Approximate values: calculated results with some random noise added.

Question: For C_Al–H_i in α-Al2O3 (remark: C_Al–H_i(-2) has rearranged away from the named sites), what is the trap level Et − Ev (0/2-) in approximate r²SCAN? Answer: 4.86 eV.
Based on approximate r2SCAN (Ansatz, on VASP's structure), the change in electron Schottky barrier height for Ga_Si at the a-Ti0.50(Si,Ge)0.50/Si0.5Ge0.5 contact (sample 13, plane 1, site 1, neighbours: 2 Ge, 2 Si) is estimated at about 0.20 eV.
For Ge incorporated on Al or Ga sites at the Al0.25Ga0.75N/GaN(0001) heterojunction interface (at a coverage of 2.85 × 10¹⁴ atoms cm⁻²), approximate HSE06 gives the E(solute at interface) − E(solute in bulk Al0.25Ga0.75N) as about -0.03 eV.
Note on Sn in place of Ge or Si at the interface of Si0.5Ge0.5 on Si(001) (1.69×10¹⁴ per cm²) (remark: the alloy is an ordered stand-in): E(solute at interface) − E(solute in bulk Si0.5Ge0.5) with approximate HSE06 is about 0.0 eV.
Approximate r2SCAN+rVV10 with HSE06 band edges Schottky barrier to the conduction band for the PdBi2–monolayer α-In2Se3 (octahedral In down) interface (remark: this method failed a lab check: a barrier's change between two contacts, against spectra): about -0.63 eV.
Turning to migration of the Co_Ti–Vac_Ti pair in rock salt TiC (Fm-3m) (remark: The search reached its limit of time before it had tried every likely hop, so a lower path is likelier than usual; The C atoms round a vacancy of Ti can bond to each other in many ways, of which a search meets only some), the approximate r²SCAN 3D migration barrier amounts to about 6.0 eV.
Our approximate r²SCAN estimate of the Em in the (0 0 1) plane for interstitial Li (Li_i) diffusion in hexagonal La2O3 (P-3m1, q=+1) (remark: The lowest form's or the saddle's largest moves, in the smaller cell and then in HSE06, add up to over 0.8 Å, so HSE06's value is less sure) is about 0.23 eV.
Using approximate r²SCAN, we find that the ΔE relative to the closest pair (lowest found, q = -1, d = 3.61 Å) for F_O–Mg_Zr in monoclinic ZrO2 (P21/c) is about 0.30 eV.
Here the association energy for (Mg_Cu–Mg_Cu)^•• formed from Mg_Cu^• + Mg_Cu^• (positive if bound) for Mg_Cu–Mg_Cu in cubic Cu2O (Pn-3m) is given by approximate HSE06 as about -0.29 eV.
We consider Mg in place of Ge or Si at the interface of Ge on Si(001) (0.84×10¹⁴ per cm²), for which the approximate r²SCAN energy change on moving the impurity from bulk silicon to the interface is about -1.03 eV.
We report the approximate r²SCAN trap level Et − Ev (-/2-) for Mg_Hf–Ta_Hf in monoclinic ordered Hf0.5Zr0.5O2 (Pc, ordered alloy phase) as about 4.06 eV.
Within approximate HSE06, the impurity energy difference (In0.25Ga0.75As bulk minus GaAs bulk) for interfacial As-site Bi in the In0.25Ga0.75As/GaAs(001) heterostructure (at a coverage of 1.56 × 10¹⁴ atoms cm⁻²) comes to 0.00 eV.
Approximate HSE06 predicts the E(solute at interface) − E(solute in bulk In0.25Ga0.75N) for As in place of N at the interface of In0.25Ga0.75N on GaN(0001) (2.85×10¹⁴ per cm²) to be about -0.10 eV.
We consider S on C's site next to S on C's site in C (Fd-3m), for which the approximate r²SCAN association energy for (S_C–S_C)′′ formed from S_C′ + S_C′ (positive if bound) is about 2.5 eV.
